## CeHfN8Sr3Ta2 (P1)
ML-HSE06 results
estimated band gap: 2.03 eV

## YAlO3 (001)/Rh2O3 (100) interface
ML-r2SCAN+rVV10 with HSE06 band edges results
valence offset (film less substrate): -1.55 eV

## amorphous Ga1O0.91N0.39 on 4H-SiC
ML-r2SCAN with hybrid band edges results
remark: a learned potential made the glass; this method failed a lab check
electron barrier: -1.25 eV

## FeO4W (P-1)
ML-r2SCANh results
remark: without LO-TO splitting
top optical phonon: 910 cm⁻¹

## β-Al0.25In0.5Ga1.25O3/β-Al1.25In0.5Ga0.25O3 on β-AlIn0.5Ga0.5O3(−201)
an ML model of a dielectric-dependent hybrid with spin–orbit coupling results
remark: this method failed a lab check
hole barrier from the first layer into the second: 0.30 eV

## ScSe3Y (001) (Cmcm)
ML-r²SCAN results
surface energy: 0.65 J/m²

## CoSn3Ta6Zn5 (C2/m)
ML-r²SCAN results
shear modulus: 69 GPa

## NH4ZrF5·H2O (010) (P2_1/c)
ML-r2SCAN+rVV10 results
ionization potential: 8.50 eV

## amorphous Al77Ti15Zr8 oxide
ML-r2SCAN+rVV10 results
remark: a learned potential made the glass
formation energy: -3.28 eV/atom

## stack of two TaS2Cl2 monolayers
ML-r2SCAN+rVV10 results
remark: this method failed a lab check
work of separation: 0.228 J/m²

## YNi2 (111) on top of NiS (11-20)
ML-r2SCAN+rVV10 results
remark: this method failed a lab check
work of separation: 3.55 J/m²

## bromine in silver at 400 K
ML-r²SCAN results
free energy of segregation to grain boundaries: -0.60 eV

## Na3O4P (I-42m)
ML-r²SCAN results
remark: without LO-TO splitting
top optical phonon: 997 cm⁻¹

## cubic CuI (110) on top of Ru4Si3 (001)
ML-r2SCAN+rVV10 results
remark: this method failed a lab check
work of separation: 1.36 J/m²

## Nb3Ga2–O-terminated diamond (110) interface
ML-r2SCAN with HSE06 band edges results
remark: this method failed a lab check
electron barrier: 3.46 eV

## Mg3N4Sc2 (P-3m1), Mg_Sc + Sc_Mg antisite pair, charge: 0
ML-r²SCAN results
energy to exchange two nearby atoms: 0.70 eV

## Li3VO4 (C2/c)
ML-r²SCAN results
mean lattice thermal conductivity with one isotope of each element at 300 K by the Boltzmann equation in r2SCAN: 4.6 W/(m K)

## monolayer HfSe2 on CoSi2(111)
ML-r2SCAN+rVV10 with HSE06 band edges results
remark: this method failed a lab check
electron barrier: 0.29 eV

## crystalline NbWC2/Al2O3 gate stack
ML-r²SCAN results
remark: a learned potential made the glass
unrelaxed work of separation: 1.10 J/m²

## Sc2Pd4HfIn (R-3m)
ML-r²SCAN results
shear modulus: 38.4 GPa

## a-Te2Se3
ML-r²SCAN results
remark: a learned potential made the glass
static dielectric constant: 21.0

## SiO2/HfO2 (amorphous, dipole layer: Pa oxide, cation dose: 3.6×10¹⁴/cm²)
ML-r²SCAN results
remark: a learned potential made the glass; this method failed a lab check; the HfO2 is largely crystalline
threshold shift: -0.213 V

## CuP4 (001) (P2_1/c)
ML-r²SCAN results
surface energy: 0.68 J/m²

## Mg5In5Si5P6N9 (P-1)
ML-r²SCAN results
remark: without LO-TO splitting
top optical phonon: 913 cm⁻¹